Approximate values from a learned model for real and hypothetical materials (not simulated directly).

Compound & Space group & System & Theory & Remark & Result \\
\hline
Re(0001) on BaF2(110) (fluorite structure) & - & - & ML-r2SCAN+rVV10 & this method failed a lab check & work of separation 0.49 J m-2 \\
Ag(001) on LaPO4(001) (monazite structure) & - & - & ML-r2SCAN+rVV10 with HSE06 band edges & - & n-type Schottky barrier height 3.07 eV \\
VGaSe$_2$ & P$\bar{1}$ & - & ML-DFT (r2SCAN) & - & predicted VBM–CBM gap 0.00 eV \\
a-Ta$_2$O$_5$–HfO$_2$–ZrO$_2$ (61.3 mol% Ta$_2$O$_5$, 33.9 mol% HfO$_2$, 4.8 mol% ZrO$_2$) & - & - & ML-r2SCAN+rVV10 & a learned potential made the glass & elastic modulus 101 GPa \\
a-Ga$_2$O$_3$–ZnO–ZrO$_2$ (46 mol% Ga$_2$O$_3$, 35 mol% ZnO, 19 mol% ZrO$_2$) & - & - & ML-r2SCAN+rVV10 & a learned potential made the glass & energy of formation from the elements -2.16 eV atom⁻¹ \\
a-Si$_{0.87}$Mg$_{0.13}$O$_{0.75}$N$_{0.75}$ & - & - & ML-r2SCAN with HSE06's shift & a learned potential made the glass; this method failed a lab check & predicted E$_g$ (Tauc) 5.14 eV \\
La2Sc4Se9 & Pc & interstitial Sc, in the growth that favours it most & ML-r2SCAN+rVV10 with HSE06 band edges & further charges may be stable & formation energy for E$_F$ in the middle of the band gap 0.05 eV \\
Co$_3$Mn$_3$Ca$_2$Si$_8$O$_{24}$ & P3m1 & - & ML-r2SCAN+U & - & electron effective mass m* 8.0 mₑ \\
a-Y$_{0.61}$Si$_{0.39}$O$_{0.68}$N$_{0.68}$ & - & - & ML-r2SCAN+rVV10 & a learned potential made the glass & elastic modulus 123 GPa \\
orthorhombic NaAlF$_4$(010) deposited on rhombohedral Ga$_2$O$_3$(0001) & - & - & ML-r2SCAN+rVV10 with HSE06 band edges & - & hole barrier from NaAlF$_4$ into Ga$_2$O$_3$ -2.94 eV \\
I4/mcm Mo2B(101) on P-3m1 Ge2As2Te5(0001) & - & - & ML-r2SCAN+rVV10 with HSE06 band edges & this method failed a lab check & n-type Schottky barrier height 0.14 eV \\
PdHg$_3$Mg$_4$YLa$_2$ & Pmma & - & ML-DFT (r2SCAN) & - & bulk modulus B$_0$ 57 GPa \\
BiKP2S6 (102) surface & P2_1 & from the bulk band edges & ML-hybrid DFT (HSE06) & - & VBM depth below vacuum 6.49 eV \\
RbGe$_3$As$_3$ & Pnma & C-for-As substitution, optimal growth conditions for forming the defect & ML-r2SCAN+rVV10 with HSE06 band edges & further charges may be stable & formation energy for E$_F$ in the middle of the band gap 2.33 eV \\
Nb$_3$MnMg$_2$Hf$_3$Ba & P4/mmm & - & ML-DFT (r2SCAN) & - & free-carrier plasma frequency 3.14 eV \\
Ni$_4$GaLa$_4$Ge & Immm & - & ML-DFT (r2SCAN) & - & elastic shear modulus 17.7 GPa \\
BaCa4Co2H12 & P4/nmm & - & ML-DFT (r2SCAN) & - & elastic shear modulus 38.4 GPa \\
V$_6$HfSi$_6$ & Pmmm & - & ML-DFT (r2SCAN) & - & bulk modulus B$_0$ 192 GPa \\
Tl$_5$Rh$_{19}$ & Pmmm & (312) surface plane & ML-RPBE & - & RPBE-calculated adsorption energy E$_{ads}$ for OH 0.39 eV \\
Mo$_8$Se$_3$SO$_{12}$ & I$\bar{4}$ & (110) surface plane & ML-DFT (r2SCAN) & - & N adsorption energy (r2SCAN) -0.11 eV \\
InMo$_3$B$_2$ & I$\bar{4}$m2 & (001) surface plane & ML-DFT (r2SCAN) & - & ΔE$_{ads}$(CO) at the r²SCAN level -0.93 eV \\
β-Al$_{0.5}$In$_{0.25}$Ga$_{1.25}$O$_3$/β-(Al$_x$Ga$_{1-x}$)$_2$O$_3$ (x = 0.75) heterojunction on β-Al$_{1.5}$Ga$_{0.5}$O$_3$($\bar{2}$01) & - & - & an ML model of a dielectric-dependent hybrid+SOC & this method failed a lab check & hole barrier from β-Al$_{0.5}$In$_{0.25}$Ga$_{1.25}$O$_3$ into β-Al$_{1.5}$Ga$_{0.5}$O$_3$ 0.63 eV \\
ordered Zn$_{1.5}$Cd$_{0.5}$Te$_2$S$_5$ & P$\bar{3}$m1 & - & ML-hybrid DFT (HSE06) & - & optical dielectric constant 9.8 \\
AgGeAsH3F3 & Cc & - & ML-hybrid DFT (HSE06) & - & predicted VBM–CBM gap 3.56 eV \\
W alloyed with H (T = 600 K) & - & - & ML-DFT (r2SCAN) & - & free energy of solute segregation to grain boundaries -1.42 eV \\
In0.5625Ga0.4375P/Al0.125Ga0.875As on AlAs0.75P0.25(001) & - & - & ML-HSE06+SOC & this method failed a lab check & electron barrier from In$_{0.5625}$Ga$_{0.4375}$P into Al$_{0.125}$Ga$_{0.875}$As -0.01 eV \\
AuAgLa & Pmma & - & ML-DFT (r2SCAN) & - & free-carrier plasma frequency 4.22 eV \\
KLaMg$_4$TeRuO$_{11}$ & P2$_1$/m & - & ML-DFT (r2SCAN) & - & predicted VBM–CBM gap 0.60 eV \\
strontium dichloride & Pbca & (110) surface plane & ML-DFT (r2SCAN) & - & specific surface energy 0.33 J m-2 \\
W$_2$B on GaSb(001) & - & - & ML-DFT (r2SCAN) & - & specific interfacial energy 1.95 J m-2 \\
stannic selenite & P2$_1$/c & (001) surface plane, from the bulk band edges & ML-hybrid DFT (HSE06) & - & VBM depth below vacuum 8.19 eV \\
GaAs/GaAs0.3125P0.6875 on InP(001) & - & - & ML-HSE06+SOC & this method failed a lab check & electron barrier from GaAs into GaAs$_{0.3125}$P$_{0.6875}$ 0.21 eV \\